Estimates, from a fitted model

ML-estimated band gap [eV]
BaGd2Co0.9Ni0.1O5 (space group Immm), 2.35
CsSmS1.9Se0.1, 3.35
AsTeI (space group P21/c), 1.34
BaNa2Nb2O7, 3.37
SiAg2HgTe4 (space group I-42m), 0.81
KNaP2Se6, 2.20
RbSrAsS4, 2.85
SrAsH7C2O8, 4.75
Cs4Bi2HgCl4.32F7.68, 3.61
Fe0.7Cr0.3C2O2N2, 3.25
ZnCu2Sn0.8Ge0.2S4, 1.58
AgTe2Er (space group P212121), 1.20
La4O4S3, 2.79
Y2ZnSe4, 1.81
NdBiW2O9, 3.30
Li0.7Ag0.3InSe2, 1.84
TiGeTe4 (space group Cmc21), 0.31
NaI3(SbO3)4, 2.61
Cu2ZnSn0.1Ge0.9Se4 (space group I-4), 1.31
SrCdSiO4 (space group Ama2), 4.55
Sr3InS4Br, 3.24
Al0.3Ho1.7Sn2O7, 4.84
InAs0.99N0.01, 0.34
RbEuBr3, 2.96
Cd3Se2Cl2, 2.58
CsCd4Ga5Se12, 2.28
Rb4Sn3PbBr12, 1.89
SnH3I, 4.10
K0.04Cs1.96Zn3Se4, 3.12
Al0.5In0.5N, 2.86
SrCr1.85S0.15O4, 2.45
MoGeS3.4Se0.6 (space group P-6m2), 1.58